Surrogate-model predictions

VIr3(111) [Pm-3m]/YRh2(111) [Fd-3m] interface
functional: ML-predicted r2SCAN+rVV10
work of separation: 4.16 J/m2

Co(0001) on ReB2(10−10) (rhenium diboride structure)
functional: ML-predicted r2SCAN+rVV10
remark: this method has passed no lab check, and failed one on pairs that react
work of separation: 4.6 J/m2

R-3m CaCN2(01-12) on P4/nmm BiOF(001)
functional: ML-predicted r2SCAN+rVV10
work of separation: 0.78 J/m2

Na(110) [Im-3m]/Zn2SnO4(001) [Imma] [spinel (100)] interface
functional: ML-predicted r2SCAN+rVV10
remark: this method failed a lab check: work of separation
work of separation: 1.39 J/m2

ScRh3(111) [Pm-3m]/HoMg(110) [Pm-3m] interface
functional: ML-predicted r2SCAN+rVV10
work of separation: 3.37 J/m2

Er(0001) [P63/mmc]/TbMg(110) [Pm-3m] interface
functional: ML-predicted r2SCAN+rVV10
work of separation: 2.1 J/m2

Sr4As2O(001) [I4/mmm]/CaZn2As2(0001) [P-3m1] interface
functional: ML-predicted r2SCAN+rVV10
work of separation: 1.2 J/m2

Al3Sc(111) coating on VC(001) (rock salt structure)
functional: ML-predicted r2SCAN+rVV10
remark: this method has passed no lab check, and failed one on pairs that react
work of separation: 2.25 J/m2

PtSn2(110) [Fm-3m]/Cu2CdSnTe4(001) [I-42m] interface
functional: ML-predicted r2SCAN+rVV10
remark: this method failed a lab check: work of separation
work of separation: 0.73 J/m2

Pt(100) [Fm-3m]/Ta3AlC2(0001) [P63/mmc] interface
functional: ML-predicted r2SCAN+rVV10
work of separation: 6.78 J/m2

Rh(100) [Fm-3m]/ZnS(110) [F-43m] interface
functional: ML-predicted r2SCAN+rVV10
remark: this method failed a lab check: work of separation
work of separation: 2.29 J/m2

P63/mmc Tc(10-11) on I4/mmm HfH2(101)
functional: ML-predicted r2SCAN+rVV10
work of separation: 3.91 J/m2

LiPd(0001) [P-6m2]/Nb3Si2(110) [P4/mbm] interface
functional: ML-predicted r2SCAN+rVV10
work of separation: 3.89 J/m2

SrGa4(101) [I4/mmm]/WC(10-11) [P-6m2] interface
functional: ML-predicted r2SCAN+rVV10
work of separation: 2.87 J/m2

CuSe2(101) [Pnnm]/MnO2(100) [P42/mnm] interface
functional: ML-predicted r2SCAN+rVV10
remark: this method failed a lab check: work of separation
work of separation: 0.67 J/m2

TiGa3(101) [I4/mmm]/RuB2(001) [Pmmn] interface
functional: ML-predicted r2SCAN+rVV10
work of separation: 3.88 J/m2

TaSb2(20-1) [C2/m]/SrH2(100) [Pnma] interface
functional: ML-predicted r2SCAN+rVV10
remark: this method failed a lab check: work of separation
work of separation: 1.33 J/m2

Pt2Si(101) [I4/mmm]/PdGa(111) [P213] interface
functional: ML-predicted r2SCAN+rVV10
work of separation: 3.15 J/m2

TaS2(0001) [P63/mmc]/AlInAs2(100) [P-4m2] [zincblende (110)] interface
functional: ML-predicted r2SCAN+rVV10
remark: this method failed a lab check: work of separation
work of separation: 0.62 J/m2

Hf(10-10) [P63/mmc]/CaMoO4(101) [I41/a] interface
functional: ML-predicted r2SCAN+rVV10
remark: this method failed a lab check: work of separation
work of separation: 1.84 J/m2

CsPbBr3(010) [Pnma]/BN(100) [F-43m] interface
functional: ML-predicted r2SCAN+rVV10
work of separation: 0.49 J/m2

Im-3m W(100) on P-3m1 TiTe2(0001)
functional: ML-predicted r2SCAN+rVV10
work of separation: 2.23 J/m2

MoSe2(0001) [P63/mmc]/RbBr(100) [Fm-3m] interface
functional: ML-predicted r2SCAN+rVV10
work of separation: 0.24 J/m2

SrNb4O6(001) [P4/mmm]/Ta2B(211) [I4/mcm] interface
functional: ML-predicted r2SCAN+rVV10
work of separation: 2.09 J/m2

P63/mmc Ta2AlC(0001) on R-3c Al2O3(01-12)
functional: ML-predicted r2SCAN+rVV10
remark: this method failed a lab check: work of separation
work of separation: 2.36 J/m2

Mo(110) coating on Al-terminated Ti2AlC(0001) (211 MAX structure)
functional: ML-predicted r2SCAN+rVV10
remark: this method has passed no lab check, and failed one on pairs that react
work of separation: 4.54 J/m2

Pd2Ge(10-10) [P-62m]/MoP(0001) [P-6m2] interface
functional: ML-predicted r2SCAN+rVV10
work of separation: 4.03 J/m2

Au(100) [Fm-3m]/InGaZnO4(11-20) [R3m] interface
functional: ML-predicted r2SCAN+rVV10
remark: this method failed a lab check: work of separation
work of separation: 1.1 J/m2

LaRh(010) [Cmcm]/ZrRu(110) [Pm-3m] interface
functional: ML-predicted r2SCAN+rVV10
work of separation: 2.37 J/m2

TlBiS2(10-14) [R-3m]/Si(100) [Fd-3m] interface
functional: ML-predicted r2SCAN+rVV10
work of separation: 1.34 J/m2

Ni(001) on MgB-ended MgB2(10−14) (aluminium diboride structure)
functional: ML-predicted r2SCAN+rVV10
remark: this method has passed no lab check, and failed one on pairs that react
work of separation: 3.67 J/m2

Co(111) [Fm-3m]/Be(0001) [P63/mmc] interface
functional: ML-predicted r2SCAN+rVV10
work of separation: 4.54 J/m2